NH4HF2 (space group Pmna, no. 53) by ML-r²SCAN+rVV10 shifted to the HSE06 gap → predicted energy difference ΔE (absorption onset minus band gap) 0.21 eV